Estimates, from a fitted model

compound | ML-estimated elastic constant C11 [GPa]
Na$_{3}$B$_{2}$Cl$_{9}$ | 20
LiCd | 44
Ba$_{0.3}$Ni$_{2.7}$O | 210
Zr3Ga4Te6O30 | 220
PbMg0.42Nb0.58O3 | 160
Cs$_{2}$AgLaBr$_{6}$ | 38
AsH$_{6}$Ni | 40
Zr$_{0.1}$Sc$_{2.58}$F$_{1.42}$ | 150
Cu$_{2.9492}$Al$_{0.2272}$Ge$_{0.6816}$Be$_{0.142}$ [Fm-3m] | 180
MgCu | 90
Tb$_{0.02}$La$_{0.98}$ | 42
Sr$_{3}$Sb$_{2}$ [Ia-3] | 65
Nb$_{3}$Cd | 230
PrFe$_{0.8}$Ru$_{0.2}$AsO | 180
SiNbV | 340
La$_{2}$O$_{5}$S$_{2}$Zr$_{2}$ [I4/mmm] | 230
Co54Ag23Al23 | 210
MoC | 618
Cs$_{7}$Mn$_{3}$BrF$_{24}$ | 23
Y$_{0.8}$Fe$_{0.2}$ | 76
EuCd$_{3}$P$_{3}$ | 110
In$_{3}$Si | 63
GdNi$_{3}$Ir$_{2}$ | 260
Al0.8Co6.32W0.836Au0.044 [Pm-3m] | 270